Surrogate-model predictions

1. CuCl (111)A/GaP (111)A: ML-predicted r2SCAN+rVV10 interfacial work of separation 1.05 J/m^2
2. BaPd (010)/La$_{2}$O$_{2}$Se (01$\bar{1}$1): ML-predicted r2SCAN+rVV10 (remark: this method failed a lab check: work of separation) interfacial work of separation 0.59 J/m^2
3. MoP (0001)/hexagonal GaN (0001)B: ML-predicted r2SCAN+rVV10 (remark: this method failed a lab check: work of separation) interfacial work of separation 3.91 J/m^2
4. PdTe (10$\bar{1}$1)/TaSi$_{2}$ (0001): ML-predicted r2SCAN+rVV10 interfacial work of separation 2.69 J/m^2
5. brookite-structured TiO$_{2}$ (001)–Li (110) interface: ML-predicted r2SCAN+rVV10 (remark: this method failed a lab check: a work of adhesion's change between two substrates) interfacial work of separation 2.14 J/m^2
6. I4/m Nb5Se4(100) on F-43m ZnSe(110): ML-predicted r2SCAN+rVV10 (remark: this method failed a lab check: work of separation) interfacial work of separation 0.25 J/m^2
7. Fd-3m YRh2(100) on Fm-3m Al(110): ML-predicted r2SCAN+rVV10 interfacial work of separation 3.95 J/m^2
8. ThIr$_{5}$ (11$\bar{2}$1)/NbSe$_{2}$ (0001): ML-predicted r2SCAN+rVV10 interfacial work of separation 2.23 J/m^2